compound; functional; remark; n-SBH [eV]
Au5Sn in contact with InGaAs2(001); ML-r2SCAN with HSE06 band edges; this method failed a lab check; 0.07
VPd2 on Si(001), with segregated Li; ML-r2SCAN with HSE06 band edges; this method failed a lab check; 0.56
ScRh in contact with Si(100), with segregated As; ML-r2SCAN with HSE06 band edges; this method failed a lab check; 0.21
Sc3Si5 in contact with ZnO(0001); ML-r2SCAN with HSE06 band edges; this method failed a lab check; -0.60
RuGa in contact with α-Ga2O3(0001); ML-r2SCAN with HSE06 band edges; this method failed a lab check; 1.14
LaNi3 in contact with GaAs(110); ML-r2SCAN with HSE06 band edges; this method failed a lab check; 0.55
Ti2AlC on O-terminated diamond(111); ML-r2SCAN with HSE06 band edges; this method failed a lab check; 3.64
YIr2 on ZnS(001); ML-r2SCAN with HSE06 band edges; this method failed a lab check; 0.85
IrSn2 in contact with Ge(110); ML-r2SCAN with HSE06 band edges; this method failed a lab check; 0.67
Pd2Ga in contact with InAlAs2(001); ML-r2SCAN with HSE06 band edges; this method failed a lab check; 0.67
Fe3Si in contact with β-Ga2O3(-201); ML-r2SCAN with HSE06 band edges; this method failed a lab check; 0.08
ZrGe in contact with InGaP2(001); ML-r2SCAN with HSE06 band edges; this method failed a lab check; 0.76
FeAs in contact with InGaP2(110); ML-r2SCAN with HSE06 band edges; this method failed a lab check; 0.84
V3B2 in contact with AlGaSb2(001); ML-r2SCAN with HSE06 band edges; this method failed a lab check; 0.54
PdSb2 in contact with O-terminated diamond(100); ML-r2SCAN with HSE06 band edges; this method failed a lab check; 2.93
YIr in contact with AlGaN2(000-1); ML-r2SCAN with HSE06 band edges; this method failed a lab check; 1.99